PbTi0.5Hf0.5O3/LaScO3 on SrZrO3(001) by an ML model of a dielectric-dependent hybrid with spin–orbit coupling (remark: this method failed a lab check) => conduction band offset of the second layer with respect to the first layer 2.1 eV